Estimated by a model fitted to DFT

ML-predicted r2SCAN+rVV10 predicts that the orthorhombic Pd3Te2 (110)/antifluorite Ir2P (111) interface has a work per unit area to separate the interface into two free surfaces of 2.61 J/m2.

ML-predicted r2SCAN+rVV10 gives the tetragonal Sr2TiO4 (001)/cubic Cu3TaS4 (100) interface a work per unit area to separate the interface into two free surfaces of 1.03 J/m2.

ML-predicted r2SCAN+rVV10 gives the oP10-CrB4 (100)/face-centered cubic Pt (110) interface a work per unit area to separate the interface into two free surfaces of 5 J/m2.

ML-predicted r2SCAN+rVV10 gives the hexagonal Ti2AlC (0001)/rhombohedral RbSmS2 (0001) interface (remark: this method failed a lab check: work of separation) a work per unit area to separate the interface into two free surfaces of 0.36 J/m2.